Estimates from a network trained on simulations (not simulated directly):

an ML model of the study of adsorption in HSE06+D4 (starting from r²SCAN's structures) predicts that a (111) slab of B<sub>2</sub>Mn<sub>8</sub>NbSi (space group P4/mmm, #123) has a HSE06+D4 adsorption energy of hydrogen of -1.0 eV.

an ML model of the study of adsorption in HSE06 (starting from r²SCAN's structures) predicts that the (31-2) surface of Y8Ni3Ir9C20 (space group Cm) has a ΔE_O* (HSE06) of -0.8 eV.

ML-RPBE gives a (021) slab of Al<sub>5</sub>N<sub>4</sub> (space group Cm, #8) an E<sub>ad</sub> of S using RPBE of -2.2 eV.

an ML model of the study of adsorption in HSE06+D4 (starting from r²SCAN's structures) predicts that the (101) surface of GdCuGe (space group Pnma) has a HSE06+D4 adsorption energy of nitrogen of -1.0 eV.

an ML model of the study of adsorption in HSE06 (starting from r²SCAN's structures) predicts that a (100) slab of HgLiNaO<sub>2</sub> (space group P4/nmm, #129) has a CO adsorption energy (HSE06) of -0.3 eV.

ML-RPBE gives a (013) slab of Co<sub>7</sub>CuGa<sub>3</sub>Ge<sub>2</sub> (space group I2<sub>1</sub>2<sub>1</sub>2<sub>1</sub>, #24) a *CO adsorption energy ΔE from RPBE of -1.7 eV.

ML-BEEF-vdW, on RPBE's structures predicts that a (100) slab of BaCaIr<sub>4</sub>O<sub>10</sub> (space group Pmmn, #59) has an adsorption energy ΔE<sub>ads</sub> of CO calculated with the BEEF-vdW functional of -1.6 eV.

an ML model of the study of adsorption in HSE06+D4 (starting from r²SCAN's structures) gives a (10-10) slab of AsPd<sub>6</sub> (space group P6<sub>3</sub>/m, #176) a HSE06+D4 adsorption energy of hydrogen of -0.7 eV.

ML-DFT (r2SCAN) gives a (010) slab of BiHf<sub>3</sub> (space group Cmcm, #63) a r2SCAN-calculated hydrogen adsorption energy ΔE_H of -1.1 eV.

ML-DFT (r2SCAN) gives a (0001) slab of C<sub>2</sub>CdTi<sub>3</sub> (space group R3m, #160) a r2SCAN-calculated oxygen adsorption energy ΔE_O of -3.5 eV.

ML-RPBE gives a (110) slab of Rh<sub>4</sub>Sn<sub>5</sub> (space group P-4c2, #116) an E<sub>ad</sub> of Cl using RPBE of -0.8 eV.

an ML model of the study of adsorption in HSE06+D4 (starting from r²SCAN's structures) predicts that the (0001) surface of NaTa2B6 (space group P6/mmm) has a ΔE<sub>ads</sub>(CO) at the HSE06-D4 level of -1.0 eV.

ML-RPBE gives a (211) slab of HNi<sub>2</sub>Pd<sub>2</sub> (space group P4/mmm, #123) an E<sub>ad</sub> of N using RPBE of -0.1 eV.

an ML model of the study of adsorption in HSE06 (starting from r²SCAN+rVV10's structures) predicts that a (30-31) slab of CrGdO<sub>6</sub>S (space group P-31c, #163) has a CO adsorption energy (HSE06) of -0.7 eV.

ML-RPBE gives a (103) slab of Hf<sub>2</sub>MgZr (space group P4mm, #99) an E<sub>ad</sub> of O using RPBE of -3.1 eV.

ML-DFT (r2SCAN) predicts that a (100) slab of Mg<sub>3</sub>NiO<sub>4</sub> (space group I4/mmm, #139) has a r2SCAN-calculated adsorption energy E<sub>ads</sub> for OH of 1.6 eV.

ML-RPBE predicts that a (100) slab of PtSSb (space group P2<sub>1</sub>3, #198) has a *OH adsorption energy ΔE from RPBE of 0.5 eV.

ML-DFT (r2SCAN) gives a (001) slab of PdSnTb (space group P4/nmm, #129) a r2SCAN-calculated hydrogen adsorption energy ΔE_H of -0.1 eV.

an ML model of the study of adsorption in HSE06 (starting from r²SCAN+rVV10's structures) gives a (010) slab of Mn<sub>2</sub>Ni<sub>9</sub>S<sub>13</sub> (space group Cm, #8) a CO adsorption energy (HSE06) of -1.0 eV.

ML-DFT (r2SCAN) gives a (013) slab of BaHfO<sub>6</sub>W (space group Pnma, #62) a r2SCAN-calculated adsorption energy E<sub>ads</sub> for OOH of 4.0 eV.

ML-DFT (r2SCAN) predicts that a (001) slab of GaSb<sub>3</sub>Ti<sub>2</sub> (space group P-4m2, #115) has a r2SCAN-calculated hydrogen adsorption energy ΔE_H of 0.0 eV.

ML-DFT (r2SCAN) gives a (100) slab of RhSrY<sub>2</sub> (space group P2<sub>1</sub>/m, #11) a r2SCAN-calculated hydrogen adsorption energy ΔE_H of -0.9 eV.

ML-RPBE predicts that the (10-110) surface of YTi4N5 (space group R-3m) has an E<sub>ad</sub> of O using RPBE of -1.0 eV.

an ML model of the study of adsorption in HSE06+D4 (starting from r²SCAN's structures) predicts that the (110) surface of DyZrTaTiC4 (space group P4/mmm) has a HSE06+D4 adsorption energy of nitrogen of -0.9 eV.

ML-RPBE predicts that a (110) slab of Ni<sub>4</sub>Si<sub>4</sub>Sr (space group I4/m, #87) has a *OH adsorption energy ΔE from RPBE of -1.3 eV.

ML-RPBE predicts that the (111) surface of GdCu6O8 (space group Fm-3m) has an E<sub>ad</sub> of N using RPBE of 2.1 eV.

ML-RPBE predicts that a (001) slab of AlInSb<sub>2</sub> (space group I-42d, #122) has an E<sub>ad</sub> of S using RPBE of -0.3 eV.

ML-BEEF-vdW, on RPBE's structures gives a (011) slab of AlGaMn<sub>2</sub> (space group Pmmm, #47) an energy of adsorption E<sub>ad</sub> of carbon at the BEEF-vdW level of 2.4 eV.

ML-RPBE predicts that the (10-2) surface of Nb14Si3C4N7 (space group Pm) has a *CO adsorption energy ΔE from RPBE of -1.3 eV.

ML-RPBE gives a (110) slab of Cu<sub>3</sub>MgPdRh<sub>6</sub>Sr<sub>7</sub> (space group P1, #1) an E<sub>ad</sub> of H using RPBE of -0.7 eV.

an ML model of the study of adsorption in HSE06 (starting from r²SCAN+rVV10's structures) gives a (151) slab of Dy<sub>6</sub>InS<sub>4</sub> (space group Cmcm, #63) a ΔE_O* (HSE06) of -3.3 eV.

ML-DFT (r2SCAN) predicts that a (111) slab of BaGd<sub>2</sub>O<sub>6</sub>Ti (space group P2<sub>1</sub>/c, #14) has a r2SCAN-calculated chlorine adsorption energy ΔE_Cl of -0.6 eV.